Approximate values from a learned model for materials that may not exist:

Compound, Space group, Case, Functional, Result
NbSbZr6, P4/mmm, -, ML-r²SCAN, elastic constant C66 48.6 GPa
ZrMnGa7Cu2, I4/mmm, -, ML-r²SCAN, colour parameter L* 82.7
Cd2HgMgSe4, I-42m, -, ML-HSE, electronic contribution to the polarizability 33.6 Å³ per formula unit
Ti4Rh2CN, P-3m1, -, ML-r²SCAN, interband contribution to ε2 at 3 eV 17.1
CaF8Mn3, C222, -, ML-r2SCAN+U, mh* along c 7.1 m0
O10PSc6YZn, R-3m, 300 K, ML-r²SCAN, median vg (heat carriers) 3.56 km s⁻¹
LuAgS2, P-421m, -, ML-r²SCAN, electronic contribution to the polarizability 13.6 Å³ per formula unit
WPtSe3O, P-3m1, -, ML-HSE06+D3, predicted direct band gap 1.21 eV
AuCsGe, Cmce, -, ML-HSE, predicted smallest direct gap including spin–orbit coupling (SOC) 0.95 eV
Eu2Rh12Sb7, P-6, -, ML-r²SCAN, d ln μ/d ln V of the magnetic moment μ 0.10
Ge3Hf6O18Pa3Ra4V, Pmmn, -, ML-r²SCAN, interband contribution to ε2 at 2 eV 4.76
CsK4P8S24Sc3, P21, -, ML-r²SCAN, conduction-band Fröhlich electron–phonon coupling constant 5.4